ML-r²SCAN predicts that Ag<sub>2</sub>HfO<sub>3</sub> (#91) has an electron effective mass m<sub>e</sub>* along the c direction of 0.54 m_e.

ML-r²SCAN predicts that HgZnSe2 (Pna21) has an electron effective mass m<sub>e</sub>* along the c direction of 0.068 m_e.

ML-r²SCAN gives BaSrGa<sub>4</sub>O<sub>8</sub> (#44) an electron effective mass m<sub>e</sub>* along the c direction of 0.37 m_e.

ML-r²SCAN predicts that K<sub>4</sub>Zn<sub>2</sub>SnGe (#38) has an electron effective mass m<sub>e</sub>* along the c direction of 0.95 m_e.

ML-r²SCAN predicts that Sr<sub>2</sub>TmGaO<sub>7</sub> (#18) has an electron effective mass m<sub>e</sub>* along the c direction of 3.0 m_e.

ML-r²SCAN+rVV10 gives Ag<sub>2</sub>As<sub>2</sub>H<sub>3</sub>C<sub>5</sub>N<sub>3</sub> (#57) an electron effective mass m<sub>e</sub>* along the c direction of 0.74 m_e.

ML-r²SCAN predicts that Mg<sub>2</sub>GaAlO<sub>5</sub> (#36) has an electron effective mass m<sub>e</sub>* along the c direction of 0.38 m_e.

ML-r²SCAN predicts that Y<sub>2</sub>PdO<sub>2</sub>Se<sub>2</sub> (#115) has an electron effective mass m<sub>e</sub>* along the c direction of 3.8 m_e.

ML-r²SCAN predicts that Cs<sub>2</sub>Zn<sub>5</sub>As<sub>4</sub> (#63) has an electron effective mass m<sub>e</sub>* along the c direction of 0.247 m_e.

ML-r²SCAN+U gives CaBi2ScO6 (R3) an electron effective mass m<sub>e</sub>* along the c direction of 2.30 m_e.

ML-r²SCAN+rVV10 gives CsK2CuO2 (Pnnm) an electron effective mass m<sub>e</sub>* along the c direction of 0.79 m_e.

ML-r²SCAN+rVV10 predicts that P<sub>12</sub>H<sub>8</sub>N<sub>4</sub>O<sub>4</sub>Zn (#15) has an electron effective mass m<sub>e</sub>* along the c direction of 2.43 m_e.

ML-r²SCAN+rVV10 predicts that Sr<sub>2</sub>In<sub>4</sub>Bi<sub>3</sub>Se<sub>8</sub>I<sub>3</sub> (#62) has an electron effective mass m<sub>e</sub>* along the c direction of 0.72 m_e.

ML-r²SCAN+rVV10 predicts that Cs<sub>4</sub>NaCl<sub>5</sub> (#166) has an electron effective mass m<sub>e</sub>* along the c direction of 0.47 m_e.

ML-r²SCAN predicts that Mg<sub>4</sub>MnN<sub>4</sub> (#2) has an electron effective mass m<sub>e</sub>* along the c direction of 2.21 m_e.

ML-r²SCAN+U predicts that LiV2O5 (Pmn21) has an electron effective mass m<sub>e</sub>* along the c direction of 14.4 m_e.